Properties predicted by machine learning for real and hypothetical materials (not simulated directly).

ML-r2SCAN predicts that Sc₅Ni₄Rh (#123) has an elastic shear modulus of 49 GPa.
ML-PBEsol predicts that Zr6ScGa2 (P-62m) has an elastic shear modulus of 48.2 GPa.
ML-r2SCAN+rVV10 predicts that C₇H₇ClN₂O₃ (#15) has an elastic shear modulus of 6.5 GPa.
ML-r2SCAN gives Zr₂CN (#123) an elastic shear modulus of 183 GPa.
ML-r2SCAN predicts that Zn₆MoO₈ (#200) has an elastic shear modulus of 53 GPa.
ML-r2SCAN predicts that Ca₂Co₃Rh₂B₄ (#69) has an elastic shear modulus of 102 GPa.
ML-r2SCAN+rVV10 predicts that W₂MoTe₆ (#187) has an elastic shear modulus of 27.9 GPa.
ML-LDA predicts that Sc₈P₄S₃ (#12) has an elastic shear modulus of 67 GPa.
ML-r2SCAN predicts that KPd₄Se₂Cl₄ (#111) has an elastic shear modulus of 8.0 GPa.
ML-r2SCAN predicts that Pt₄In₃ (#191) has an elastic shear modulus of 59 GPa.
ML-r2SCAN+rVV10 gives BiSb₃S₆ (#8) an elastic shear modulus of 16.3 GPa.
ML-r2SCAN predicts that Sc₄CSe₃ (#139) has an elastic shear modulus of 66 GPa.
ML-r2SCAN gives Lu₅Ni₂Bi (#140) an elastic shear modulus of 24.3 GPa.
ML-r2SCAN predicts that AgThTi₂S₆ (#162) has an elastic shear modulus of 20.9 GPa.
ML-r2SCAN+rVV10 gives MgMo3P7Ru4Pt7 (I-42m) an elastic shear modulus of 86 GPa.
ML-r2SCAN+rVV10 predicts that BaSnBi2 (Cmcm) has an elastic shear modulus of 11.6 GPa.
ML-r2SCAN predicts that AuScTe₂ (#38) has an elastic shear modulus of 24.6 GPa.
ML-r2SCAN gives CeCo₂Al₈ (#55) an elastic shear modulus of 83 GPa.
ML-r2SCAN+rVV10 gives VH₃O₄ (#7) an elastic shear modulus of 18.0 GPa.
ML-r2SCAN+rVV10 predicts that Hf4Sr2N (Fd-3m) has an elastic shear modulus of 34.3 GPa.
ML-r2SCAN gives GdHF₂ (#63) an elastic shear modulus of 47.5 GPa.
ML-r2SCAN+rVV10 gives Sc₂B₃N₅ (#83) an elastic shear modulus of 109 GPa.
ML-r2SCAN predicts that Ca₂NiCu₄Ga₃ (#148) has an elastic shear modulus of 23.4 GPa.
ML-r2SCAN predicts that Nb₂SiGeN₄ (#139) has an elastic shear modulus of 141 GPa.